{"compound": "Ca1 N4 Si1 Zn3", "space_group": "#88", "method": "ML-r²SCAN", "single-crystal elastic constant C44 [GPa]": 76.9}
{"compound": "In1 Lu1 Rh6 Sn3", "space_group": "#187", "method": "ML-r²SCAN", "single-crystal elastic constant C44 [GPa]": 57.8}
{"compound": "TlCu4Rh10S18", "space_group": "I4/mmm", "method": "ML-r²SCAN", "single-crystal elastic constant C44 [GPa]": 38.8}
{"compound": "Cu1 Hf2 Rh7", "space_group": "#139", "method": "ML-r²SCAN", "single-crystal elastic constant C44 [GPa]": 119.9}
{"compound": "Fe18 Ga9 La3 Ni3 Sc4", "space_group": "#129", "method": "ML-r²SCAN", "single-crystal elastic constant C44 [GPa]": 48.7}
{"compound": "Ba1 Ca2 Ga2", "space_group": "#65", "method": "ML-r²SCAN", "single-crystal elastic constant C44 [GPa]": 15.0}
{"compound": "Ba3 Co8 Fe3 Zn3", "space_group": "#1", "method": "ML-r²SCAN", "single-crystal elastic constant C44 [GPa]": 21.0}
{"compound": "TiIn2", "space_group": "P4/mmm", "method": "ML-r²SCAN", "single-crystal elastic constant C44 [GPa]": 43.7}
{"compound": "Bi1 Ga1 O6 Ta1", "space_group": "#71", "method": "ML-r²SCAN", "single-crystal elastic constant C44 [GPa]": 82.5}
{"compound": "CdAu4Sb", "space_group": "P21/c", "method": "ML-r²SCAN", "single-crystal elastic constant C44 [GPa]": 19.9}
{"compound": "As4 Pd4 V5", "space_group": "#87", "method": "ML-r²SCAN", "single-crystal elastic constant C44 [GPa]": 63.4}
{"compound": "As1 Cu1 Se1 Sn1", "space_group": "#160", "method": "ML-r²SCAN", "single-crystal elastic constant C44 [GPa]": 23.7}
{"compound": "Ca8Rh", "space_group": "I4/mmm", "method": "ML-r²SCAN", "single-crystal elastic constant C44 [GPa]": 16.7}
{"compound": "Ag1 Au1 Ge2 La1", "space_group": "#119", "method": "ML-r²SCAN", "single-crystal elastic constant C44 [GPa]": 54.8}
{"compound": "Ag3 Bi1", "space_group": "#187", "method": "ML-r²SCAN", "single-crystal elastic constant C44 [GPa]": 13.3}
{"compound": "Sb3 Se1 Ti5", "space_group": "#193", "method": "ML-r²SCAN", "single-crystal elastic constant C44 [GPa]": 52.1}